Surrogate-model predictions

surrogate r2SCAN+rVV10 run on FeSi(100)/PbTe(100) interface finished: work of separation = 1.64 J/m²
surrogate r2SCAN+rVV10 run on Zr5Te6(11-20)/SrZn2P2(0001) interface (remark: this method failed a lab check: work of separation) finished: work of separation = 1.27 J/m²
surrogate r2SCAN+rVV10 run on Gd2BiO2(001)/Nb5Se4(110) interface finished: work of separation = 2.05 J/m²
surrogate r2SCAN+rVV10 run on Ru(0001)/YB-terminated YB2(11−21) interface (remark: this method has passed no lab check, and failed one on pairs that react) finished: work of separation = 4.39 J/m²